Machine-learning estimates for materials that may not exist (not simulated directly):

ML-r2SCAN run on Y3Co8Ga [R3m], (01-18) surface finished: r²SCAN ΔE_ads(F) = -2.52 eV